{"compound": "VSn2 on 6H-SiC(0001)", "method": "ML-r2SCAN with HSE06 band edges", "remark": "this method failed a lab check", "p-type Schottky barrier [eV]": 1.96}
{"compound": "Pd2Ge on β-Ga2O3(-201)", "method": "ML-r2SCAN with HSE06 band edges", "remark": "this method failed a lab check", "p-type Schottky barrier [eV]": 3.28}